# Approximate values from a learned model for materials that may not exist

With ML-r²SCAN, we obtain for monoclinic Au₆Ni₂SiSn₄V₁₁ [P2₁/m, no. 11] a bulk/shear modulus ratio of 2.4.